ML-DFT-HSE06 gives an oxygen vacancy in Na₄Cu₃FeO₈ (#166) (remark: further charges may be stable) a transition level above valence band (+1/0) of 1.28 eV.
ML-r²SCAN+rVV10 with HSE06 band edges predicts that a tellurium vacancy in Y₂MgTe₄ (#62) (remark: further charges may be stable) has a transition level above valence band (+1/0) of 1.60 eV.
ML-r²SCAN with HSE06 band edges gives barium on the gold site in YAu₂O₄I (#123) (remark: further charges may be stable) a transition level above valence band (+1/0) of 0.47 eV.
ML-DFT-HSE06 gives Cl on O's site in Hg2GeO4 (Fddd) (remark: further charges may be stable) a transition level above valence band (+1/0) of 2.30 eV.
ML-r²SCAN with HSE06 band edges predicts that a nitrogen vacancy in Ba₂SrC₆O₆N₆ (#148) (remark: further charges may be stable) has a transition level above valence band (+1/0) of 3.16 eV.
ML-r²SCAN with HSE06 band edges predicts that an interstitial hydrogen atom in YCuO₂ (#194) (remark: further charges may be stable) has a transition level above valence band (+1/0) of 1.52 eV.
ML-r²SCAN+rVV10 with HSE06 band edges predicts that the sulfur self-interstitial in RbFeS₂ (#71) (remark: further charges may be stable) has a transition level above valence band (+1/0) of 0.32 eV.
ML-DD-RSH-CAM predicts that promethium on the copper site in La₂Cu₂O₂TeS (#99) (remark: further charges may be stable; 4f levels left out) has a transition level above valence band (+1/0) of 1.89 eV.
ML-r²SCAN with HSE06 band edges gives magnesium on the lithium site in lithium oxide (#224) (remark: further charges may be stable) a transition level above valence band (+1/0) of 5.57 eV.
ML-r²SCAN with HSE06 band edges predicts that an oxygen vacancy in Ca₂Al₆O₁₁ (#58) (remark: further charges may be stable) has a transition level above valence band (+1/0) of 3.84 eV.
ML-DFT-HSE06 predicts that silicon on the gallium site in GaAl₂N₃ (#9) (remark: further charges may be stable) has a transition level above valence band (+1/0) of 4.52 eV.
ML-r²SCAN with HSE06 band edges predicts that a vanadium vacancy in Sr₂VP₃ (#64) (remark: further charges may be stable) has a transition level above valence band (+1/0) of 0.89 eV.